Formula; Symmetry; Case; Functional; Remark; Result
Fm-3m Co2FeSi(111) on Fm-3m CaO(100); -; -; ML-r2SCAN+rVV10 with HSE06 band edges; this method failed a lab check; electron barrier height 1.68 eV
β-Ga2O3/β-Al0.25Ga1.75O3 interface, (001) orientation, at the in-plane lattice constant of β-Al0.75In0.5Ga0.75O3; -; -; an ML model of a dielectric-dependent hybrid+SOC; this method failed a lab check; valence band offset (β-Ga2O3 relative to β-Al0.25Ga1.75O3) 0.00 eV
melt-quenched amorphous Te0.75Sb0.25; -; -; ML-r2SCAN+rVV10; a learned potential made the glass; formation energy E_f 0.05 eV atom⁻¹
GaAs/In0.3125Ga0.6875Sb interface, (001) orientation, at the in-plane lattice constant of InP; -; -; ML-HSE06+SOC; this method failed a lab check; valence band offset (GaAs relative to In0.3125Ga0.6875Sb) -0.78 eV
YAlO3/SrSnO3 interface, (001) orientation, at the in-plane lattice constant of Ba0.5Ca0.5HfO3; -; -; an ML model of a dielectric-dependent hybrid+SOC; this method failed a lab check; conduction band offset (SrSnO3 relative to YAlO3) -2.83 eV
K(100)/RbO(011) interface; -; -; ML-r2SCAN+rVV10 with HSE06 band edges; this method failed a lab check; electron barrier height 1.49 eV
cubic Ti9Ir7N2; Pm-3m, No. 221; -; ML-PBEsol; -; intrinsic resistivity at 300 K 67 uOhm cm
orthorhombic Sc5In2Pb2; Cmce, No. 64; -; ML-r²SCAN; -; E_f -0.55 eV atom⁻¹
Fd-3m La2Zr2O7(110) on I-42d CuAlS2(110), fit 2; -; -; ML-r2SCAN+rVV10; this method failed a lab check; ideal work of separation (W_sep) 0.91 J m-2
NdSnS; I4/mmm; (001) surface; ML-r²SCAN; -; E_surf 0.60 J m-2
I-42d CuAlS2(103) on Pm-3m CsBr(110); -; -; ML-r2SCAN+rVV10 with HSE06 band edges; -; valence band offset (CuAlS2 relative to CsBr) 1.30 eV
monoclinic Ta13V3; Pm, No. 6; -; ML-r²SCAN; -; estimated Eg 0.00 eV
KRb7Li7Pa14Al5S43; I4/mcm; -; ML-r²SCAN; -; average linear thermal expansion coefficient at 300 K 14.2 ppm/K
monoclinic GaTi2VO8; Pc, No. 7; -; ML-r2SCAN+U; -; bulk modulus 200 GPa
LaV3Ni5Ge4; Imm2; -; ML-r2SCAN+rVV10; -; E_f -0.45 eV atom⁻¹
monoclinic Zr2NbCo4Cu; Cc, No. 9; -; ML-r²SCAN; -; intrinsic resistivity at 300 K 59 uOhm cm